Machine-learning estimates, not calculations

Calculations on the La2Pd2O5(110) (P42/m)/gallium phosphate (10-10) (P3121) interface with ML-estimated r2SCAN+rVV10 yield a work of separation of 1.06 J m-2. With ML-estimated r2SCAN+rVV10, we obtain for the titanium digermanide (001) (Fddd)/Nb3Au(111) (Pm-3n) interface a work of separation of 3.5 J m-2. Calculations on the silver(100) (Fm-3m)/gold(111) (Fm-3m) interface with ML-estimated r2SCAN+rVV10 yield a work of separation of 2.27 J m-2. With ML-estimated r2SCAN+rVV10, we obtain for the molybdenum phosphide (0001) (P-6m2)/Mg2PN3(100) (Cmc21) interface (remark: this method failed a lab check: work of separation) a work of separation of 1.97 J m-2. With ML-estimated r2SCAN+rVV10, we obtain for the Cu3Au(110) (Pm-3m)/TmMg(110) (Pm-3m) interface a work of separation of 3.35 J m-2. Calculations on the MnPd(001) (P4/mmm)/NaHoS2(10-14) (R-3m) interface with ML-estimated r2SCAN+rVV10 (remark: this method failed a lab check: work of separation) yield a work of separation of 1.94 J m-2. With ML-estimated r2SCAN+rVV10, we obtain for the TbHg(100) (Pm-3m)/zirconia(101) (P42/nmc) interface (remark: this method failed a lab check: work of separation) a work of separation of 1.85 J m-2. With ML-estimated r2SCAN+rVV10, we obtain for the YMg(100) (Pm-3m)/zinc oxide (11-20) (P63mc) interface (remark: this method failed a lab check: work of separation) a work of separation of 3.39 J m-2. With ML-estimated r2SCAN+rVV10, we obtain for Pm-3m HoMg(100) on P42/n Nb3Si(100) a work of separation of 3.3 J m-2. With ML-estimated r2SCAN+rVV10, we obtain for Im-3m Nb(110) on Fm-3m Pt(110) a work of separation of 5.57 J m-2. Calculations on the PrPt2(110) (Fd-3m)/rhodium(100) (Fm-3m) interface with ML-estimated r2SCAN+rVV10 yield a work of separation of 4.19 J m-2. Calculations on Ce(001) on Mo2N(100) (anti-anatase structure) with ML-estimated r2SCAN+rVV10 (remark: this method has passed no lab check, and failed one on pairs that react) yield a work of separation of 3.24 J m-2. With ML-estimated r2SCAN+rVV10, we obtain for the titanium monosilicide (210) (Pnma)/Sr3GeO(010) (Pnma) interface (remark: this method failed a lab check: work of separation) a work of separation of 1.36 J m-2. Calculations on the nickel(111) (Fm-3m)/indium oxyfluoride (100) (Fddd) interface with ML-estimated r2SCAN+rVV10 (remark: this method failed a lab check: work of separation) yield a work of separation of 1.63 J m-2. With ML-estimated r2SCAN+rVV10, we obtain for Fm-3m SrS(100) on Pa-3 MgSe2(100) a work of separation of 0.38 J m-2. Calculations on the Cu6Sn5(110) (C2/c)/osmium(10-11) (P63/mmc) interface with ML-estimated r2SCAN+rVV10 yield a work of separation of 3.96 J m-2. Calculations on the Zr5Al3C(0001) (P63/mcm)/tungsten mononitride (10-10) (P-6m2) interface with ML-estimated r2SCAN+rVV10 yield a work of separation of 2.78 J m-2. With ML-estimated r2SCAN+rVV10, we obtain for P-421c Pd4S(110) on P63/mmc V2AlC(0001) a work of separation of 4.94 J m-2. With ML-estimated r2SCAN+rVV10, we obtain for the ruthenium dioxide (100) (P42/mnm)/ThNi2(10-11) (P6/mmm) interface a work of separation of 3.74 J m-2. Calculations on the Ta2Ni(110) (I4/mcm)/cadmium sulfide (0001)A (P63mc) interface with ML-estimated r2SCAN+rVV10 (remark: this method failed a lab check: work of separation) yield a work of separation of 2.92 J m-2. Calculations on Fd-3m LaNi2(111) on P63/mmc CaIn2P2(0001) with ML-estimated r2SCAN+rVV10 (remark: this method failed a lab check: work of separation) yield a work of separation of 2.08 J m-2. With ML-estimated r2SCAN+rVV10, we obtain for the LiRhO2(0001) (R-3m)/4H silicon carbide (0001)A interface a work of separation of 3.14 J m-2. With ML-estimated r2SCAN+rVV10, we obtain for cobalt(0001) on tin monoxide (001) (litharge structure) (remark: this method failed a lab check: a work of adhesion's change between two substrates) a work of separation of 1.81 J m-2. With ML-estimated r2SCAN+rVV10, we obtain for the Ni2In3(01-11) (P-3m1)/CuAu(001) (P4/mmm) interface a work of separation of 2.73 J m-2.